Machine-learning estimates, not calculations

Task: estimate the surrogate HSE06 result for the beryllium-zinc pair (Be$_{\mathrm{Si}}$–Zn$_{\mathrm{C}}$) in 4H-SiC.
Answer: binding energy (positive if they attract) (Be_Si(0) + Zn_C(+2) + h⁺ → Be_Si–Zn_C(+3)) 3.02 eV